Estimates for ideal, clean interfaces

With ML-estimated r2SCAN+rVV10, we obtain for the Pb(001)/pseudobrookite-structured Ta$_{3}$N$_{5}$(110) interface (remark: this method failed its lab check) an interface separation energy of 0.65 J m⁻².

Calculations on F-43m ZnTe(110) on I-42d AgAlS2(101) with ML-estimated r2SCAN+rVV10 yield a work of separation per unit area of 0.61 J m⁻².

With ML-estimated r2SCAN+rVV10, we obtain for ThIr$_{5}$(0001) [P6/mmm] grown on V$_{2}$AlC(0001) [P6$_{3}$/mmc] a work of separation per unit area of 6.55 J m⁻².

Calculations on ZrTe$_{3}$(001) [P2$_{1}$/m] grown on NbP(001) [I4$_{1}$md] with ML-estimated r2SCAN+rVV10 yield a work of separation per unit area of 2.23 J m⁻².

With ML-estimated r2SCAN+rVV10, we obtain for MnPt(001) [P4/mmm] grown on Ca$_{3}$WO$_{6}$(001) [P2$_{1}$/c] (remark: this method failed a lab check: work of separation) a work of separation per unit area of 1.91 J m⁻².

Calculations on Nb$_{2}$Se$_{3}$(10$\bar{1}$) [P2$_{1}$/m] grown on LaMg$_{2}$(110) [Fd$\bar{3}$m] with ML-estimated r2SCAN+rVV10 yield a work of separation per unit area of 1.67 J m⁻².

Calculations on CoSn$_{2}$(110) [I4/mcm] grown on SnO(001) [P4/nmm] with ML-estimated r2SCAN+rVV10 (remark: this method failed a lab check: work of separation) yield a work of separation per unit area of 0.52 J m⁻².

With ML-estimated r2SCAN+rVV10, we obtain for the Ce(111)/Mo-terminated rhombohedral MoB2-structured MoB$_{2}$(0001) interface (remark: this method has passed no lab check, and failed one on pairs that react) an interface separation energy of 3.36 J m⁻².

Calculations on Ti(0001) on HfSi(210) (FeB structure) with ML-estimated r2SCAN+rVV10 (remark: this method has passed no lab check, and failed one on pairs that react) yield an interface separation energy of 3.85 J m⁻².

Calculations on Ru$_{5}$Si$_{3}$(010) [Pbam] grown on Ge(111) [Fd$\bar{3}$m] with ML-estimated r2SCAN+rVV10 (remark: this method failed a lab check: work of separation) yield a work of separation per unit area of 2.74 J m⁻².

Calculations on the Mg(0001)/scheelite-structured HfGeO$_{4}$(112) interface with ML-estimated r2SCAN+rVV10 (remark: this method failed a lab check: a work of adhesion's change between two substrates) yield an interface separation energy of 2.08 J m⁻².

Calculations on ScB$_{2}$(0001) [P6/mmm] grown on Na$_{2}$Se(110) [Fm$\bar{3}$m] with ML-estimated r2SCAN+rVV10 (remark: this method failed a lab check: work of separation) yield a work of separation per unit area of 1.23 J m⁻².

With ML-estimated r2SCAN+rVV10, we obtain for YMg(111) [Pm$\bar{3}$m] grown on YSi$_{2}$(103) [I4$_{1}$/amd] a work of separation per unit area of 2.46 J m⁻².

With ML-estimated r2SCAN+rVV10, we obtain for Zr$_{2}$Ni(211) [I4/mcm] grown on Ta$_{4}$N$_{5}$(100) [I4/m] a work of separation per unit area of 3.86 J m⁻².

Calculations on Fm-3m ThN(111) on Pm-3m NdB6(111) with ML-estimated r2SCAN+rVV10 yield a work of separation per unit area of 2.63 J m⁻².

Calculations on YGe$_{3}$(001) [Cmcm] grown on Mo(110) [Im$\bar{3}$m] with ML-estimated r2SCAN+rVV10 yield a work of separation per unit area of 3.43 J m⁻².

With ML-estimated r2SCAN+rVV10, we obtain for Pm-3m ScF3(110) on Ibam SiS2(010) a work of separation per unit area of 0.21 J m⁻².

Calculations on TaO$_{2}$(100) [P4$_{2}$/mnm] grown on Cs$_{2}$TeBr$_{6}$(111) [Fm$\bar{3}$m] with ML-estimated r2SCAN+rVV10 (remark: this method failed a lab check: work of separation) yield a work of separation per unit area of 0.37 J m⁻².

Calculations on Y$_{2}$Ge$_{2}$O$_{7}$(001) [P4$_{3}$2$_{1}$2] grown on AcOBr(001) [P4/nmm] with ML-estimated r2SCAN+rVV10 yield a work of separation per unit area of 0.53 J m⁻².

With ML-estimated r2SCAN+rVV10, we obtain for Zr$_{5}$Te$_{6}$(11$\bar{2}$0) [P$\bar{3}$m1] grown on Sr$_{3}$GeO(100) [Pnma] (remark: this method failed a lab check: work of separation) a work of separation per unit area of 1.07 J m⁻².

Calculations on YNi$_{2}$(110) [Fd$\bar{3}$m] grown on CsCuO(100) [Cmcm] with ML-estimated r2SCAN+rVV10 (remark: this method failed a lab check: work of separation) yield a work of separation per unit area of 1.54 J m⁻².

Calculations on Pm-3m ThRh3(110) on Pm-3m PaIr3(110) with ML-estimated r2SCAN+rVV10 yield a work of separation per unit area of 5.88 J m⁻².

With ML-estimated r2SCAN+rVV10, we obtain for Pa-3 PdAs2(110) on Cmcm VB(010) a work of separation per unit area of 3.58 J m⁻².

With ML-estimated r2SCAN+rVV10, we obtain for V$_{3}$S(110) [I$\bar{4}$2m] grown on CaMg$_{2}$Bi$_{2}$(0001) [P$\bar{3}$m1] (remark: this method failed a lab check: work of separation) a work of separation per unit area of 1.22 J m⁻².

With ML-estimated r2SCAN+rVV10, we obtain for Nb$_{3}$B$_{2}$(100) [P4/mbm] grown on Cu$_{2}$SiSe$_{3}$(010) [Cc] (remark: this method failed a lab check: work of separation) a work of separation per unit area of 2.61 J m⁻².

Calculations on Fm-3m Pd(100) on I4/mcm TiSb2(112) with ML-estimated r2SCAN+rVV10 yield a work of separation per unit area of 3.38 J m⁻².

Calculations on I41/amd TbVO4(100) on Cmcm CaSO4(001) with ML-estimated r2SCAN+rVV10 yield a work of separation per unit area of 0.89 J m⁻².

Calculations on Ti(10$\bar{1}$1) [P6$_{3}$/mmc] grown on ZrO$_{2}$(111) [Fm$\bar{3}$m] with ML-estimated r2SCAN+rVV10 (remark: this method failed a lab check: work of separation) yield a work of separation per unit area of 2.63 J m⁻².

Calculations on Ni(001) on YTaO4(−111) (M′-fergusonite structure) with ML-estimated r2SCAN+rVV10 (remark: this method failed a lab check: a work of adhesion's change between two substrates) yield an interface separation energy of 1.47 J m⁻².

With ML-estimated r2SCAN+rVV10, we obtain for Pmmn Ag3Sn(021) on P4/mbm Ta3B2(110) a work of separation per unit area of 3 J m⁻².

With ML-estimated r2SCAN+rVV10, we obtain for the Al(001)/C-terminated tungsten carbide-structured WC(0001) interface (remark: this method has passed no lab check, and failed one on pairs that react) an interface separation energy of 5.71 J m⁻².

With ML-estimated r2SCAN+rVV10, we obtain for Pd(110) [Fm$\bar{3}$m] grown on Fe$_{3}$Al$_{2}$Si$_{4}$(021) [Cmcm] a work of separation per unit area of 4.43 J m⁻².